Machine-learning estimates, not calculations

I4mm Pb2ZrTiO6(100) [perovskite (110)] on Pnma YScO3(001)
functional: ML-predicted r2SCAN+rVV10
work of separation: 3.2 J/m2